Machine-learning estimates, not calculations

1. cubic Ag (100) on tetragonal CaCrO4 (101): ML-predicted r²SCAN+rVV10 (remark: this method failed a lab check: work of separation) work of separation (WoS) 0.64 J/m²